Properties predicted by machine learning for real and hypothetical materials (not first-principles results):

Task: estimate the ML-DFT-r2SCAN result for amorphous Si45Ir35Hf20 oxide (remark: a learned potential made the glass).
Answer: static dielectric constant 8

Task: estimate the ML-DFT-r2SCAN result for amorphous Ge63Y28Ta9 oxide (remark: a learned potential made the glass).
Answer: predicted gap with tail states 3.8 eV

Q: What does ML-r2SCAN+rVV10 with HSE06 band edges give for AlInP₂(100) [zincblende (110)] with a FeSi(100) overlayer?
A: The valence offset (film less substrate) is 0.3 eV.

Q: What does ML-DFT-r2SCAN give for AuTiTaO₆ (P4₂nm)?
A: The static dielectric constant is 48.